ML-r²SCAN gives intermetallic CaRuAg in Imma, no. 74 a largest principal value of ωp of 5.45 eV.
ML-r²SCAN gives Sc6MnSi2 in P-62m a largest principal value of ωp of 2.89 eV.
ML-r²SCAN gives calcium aluminum silicide (Ca2Al2Si) in C2/m, no. 12 a largest principal value of ωp of 3.75 eV.
ML-r²SCAN predicts that intermetallic TaFe2Ir in P4/mmm, no. 123 has a largest principal value of ωp of 5.11 eV.
ML-r²SCAN gives strontium platinum gallium germanide (Sr2Pt4Ga3Ge) in P-4m2, no. 115 a largest principal value of ωp of 5.07 eV.
ML-r²SCAN predicts that intermetallic Ca3Sc9Al4Au2 in P3m1, no. 156 has a largest principal value of ωp of 1.80 eV.
ML-r²SCAN gives intermetallic InSc5Ga3 in P6_3/mcm, no. 193 a largest principal value of ωp of 2.60 eV.
ML-r²SCAN gives intermetallic W2Pd3Pt4 in C2/m, no. 12 a largest principal value of ωp of 4.30 eV.
ML-r²SCAN gives intermetallic TaAl4Ni14Sn in Pnma, no. 62 a largest principal value of ωp of 2.49 eV.
ML-r²SCAN predicts that intermetallic LaCa4Cu5 in P4/mmm, no. 123 has a largest principal value of ωp of 5.10 eV.
ML-r²SCAN predicts that intermetallic Zr2ThNi3 in R-3m, no. 166 has a largest principal value of ωp of 3.48 eV.
ML-r²SCAN gives intermetallic HfNiAl2 in Cmcm, no. 63 a largest principal value of ωp of 4.20 eV.